Values estimated by a neural network for possibly hypothetical materials:

Cu2Mg11Zn15Te27 (space group R3m)
functional: ML-r²SCANh
clamped-ion dielectric permittivity ε(∞): 6.3

rubidium lithium iodide (Rb3Li2I5) (space group Imm2)
functional: ML-hybrid DFT (HSE06)
clamped-ion dielectric permittivity ε(∞): 2.9

bismuth scandium tantalum oxide (Bi16Sc15TaO48) (space group R3)
functional: ML-DFT (r2SCAN)
clamped-ion dielectric permittivity ε(∞): 6.1

lithium silver titanium sulfide (Li2Ag2TiS4) (space group Cmm2)
functional: ML-hybrid DFT (HSE06)
clamped-ion dielectric permittivity ε(∞): 4.6

Ba2B2O5 (space group P2_1/c)
functional: ML-DFT (r2SCAN)
clamped-ion dielectric permittivity ε(∞): 2.9

RbCsAt2O6 (space group Pm)
functional: ML-DFT (r2SCAN)
clamped-ion dielectric permittivity ε(∞): 4.1

RaSe2O7 (space group P-1)
functional: ML-hybrid DFT (HSE06)
clamped-ion dielectric permittivity ε(∞): 2.5

RaSi2Te3PbO3 (space group Cmcm)
functional: ML-DFT (r2SCAN)
ε∞ (r2SCAN): 5.7

Ba2P2TeO9 (space group P-1)
functional: ML-hybrid DFT (HSE06)
clamped-ion dielectric permittivity ε(∞): 3.0

HgBe5Na10S10I14 (space group P-1)
functional: ML-DFT (r2SCAN)
clamped-ion dielectric permittivity ε(∞): 3.8

cadmium zinc sulfide (CdZnS2) (space group P3m1)
functional: ML-r²SCAN and r²SCAN+rVV10
clamped-ion dielectric permittivity ε(∞): 5.4

lanthanum tungsten nitride (La8W3N14) (space group P-42m)
functional: ML-DFT (r2SCAN)
clamped-ion dielectric permittivity ε(∞): 6.9

Ge9SnO20 (space group C2/m)
functional: ML-hybrid DFT (HSE06)
clamped-ion dielectric permittivity ε(∞): 3.8

barium calcium thorium telluride (Ba3Ca3Th2Te14) (space group Imm2)
functional: ML-hybrid DFT (HSE06)
clamped-ion dielectric permittivity ε(∞): 9

silver zinc indium sulfide (AgZn3InS5) (space group P1)
functional: ML-DFT (r2SCAN)
clamped-ion dielectric permittivity ε(∞): 5.8

Cs-Au-Cd-Bi compound Cs2Au2CdBi2 (space group Ibam)
functional: ML-hybrid DFT (HSE06)
clamped-ion dielectric permittivity ε(∞): 9

silver bismuth neptunium sulfide (Ag3Bi3NpS8) (space group P-1)
functional: ML-DFT (r2SCAN)
clamped-ion dielectric permittivity ε(∞): 11

calcium manganese fluoride (CaMn2F6) (space group Pm)
functional: ML-hybrid DFT (HSE06)
clamped-ion dielectric permittivity ε(∞): 2.2

C17H17NO5 (space group P-1)
functional: ML-r²SCANh
clamped-ion dielectric permittivity ε(∞): 2.8

VMg4AsO9 (space group C2)
functional: ML-hybrid DFT (HSE06)
clamped-ion dielectric permittivity ε(∞): 3.3

Mg3PN (space group P4/mbm)
functional: ML-DFT (r2SCAN)
clamped-ion dielectric permittivity ε(∞): 7.8

NaLaFeTeO6 (space group P21)
functional: ML-hybrid DFT (HSE06)
clamped-ion dielectric permittivity ε(∞): 3.9

LaAl2O4F (space group Pbca)
functional: ML-DFT (r2SCAN)
clamped-ion dielectric permittivity ε(∞): 3.3

GdPSe (space group Pnma)
functional: ML-r²SCAN and r²SCAN+rVV10
clamped-ion dielectric permittivity ε(∞): 11

yttrium nitride (YN) (space group F-43m)
functional: ML-DFT (r2SCAN)
ε∞ (r2SCAN): 5.9

scandium aluminum nitride (ScAl2N3) (space group Imm2)
functional: ML-DFT (r2SCAN)
ε∞ (r2SCAN): 5.1

cesium aluminum chloride (CsAlCl3) (space group R-3m)
functional: ML-hybrid DFT (HSE06)
clamped-ion dielectric permittivity ε(∞): 2.7

KB3O5 (space group P212121)
functional: ML-hybrid DFT (HSE06)
clamped-ion dielectric permittivity ε(∞): 2.3

lithium technetium oxide (LiTcO4) (space group Cmcm)
functional: ML-HSE06, on the structure from r²SCAN
clamped-ion dielectric permittivity ε(∞): 3.0

gadolinium lutetium yttrium oxide (Gd8Lu7YO24) (space group P-1)
functional: ML-DFT (r2SCAN)
clamped-ion dielectric permittivity ε(∞): 4.2

B7AsP6 (space group C2)
functional: ML-DFT (r2SCAN)
ε∞ (r2SCAN): 9

Hf3Te2O12 (space group Ia-3d)
functional: ML-hybrid DFT (HSE06)
clamped-ion dielectric permittivity ε(∞): 3.6